Output of a DFT surrogate for real and hypothetical materials (not simulated directly)

When In3Ga5S12 (indium gallium sulfide) [P4/nmm] is calculated with ML-r²SCAN (remark: without LO-TO splitting), the maximum zone-center phonon frequency (no LO-TO splitting) is 415 1/cm. When Ca2AsPO7 [Cm] is calculated with ML-r²SCAN (remark: without LO-TO splitting), the maximum zone-center phonon frequency (no LO-TO splitting) is 1075 1/cm. When Sr2SiSe2S2 [P2_1/m] is calculated with ML-r2SCAN+rVV10 (remark: without LO-TO splitting), the maximum zone-center phonon frequency (no LO-TO splitting) is 533 1/cm. We ran ML-r²SCAN on Ti2NbO5N [P21/c] (remark: without LO-TO splitting) and found that its maximum zone-center phonon frequency (no LO-TO splitting) is 870 1/cm. We ran ML-r2SCAN+U on CdCa2(As2O7)2 [P-1] (remark: without LO-TO splitting) and found that its maximum zone-center phonon frequency (no LO-TO splitting) is 965 1/cm. When Mg3Ti2Bi2W2O12 [Imma] is calculated with ML-r2SCAN+U (remark: without LO-TO splitting), the maximum zone-center phonon frequency (no LO-TO splitting) is 750 1/cm. When intermetallic Dy10Cu7Ni4Sn11 [P6_3/mmc] is calculated with ML-r²SCAN (remark: without LO-TO splitting), the maximum zone-center phonon frequency (no LO-TO splitting) is 225 1/cm. We ran ML-r²SCAN on NaCuZrS3 (sodium copper zirconium sulfide) [Cmcm] (remark: without LO-TO splitting) and found that its maximum zone-center phonon frequency (no LO-TO splitting) is 328 1/cm.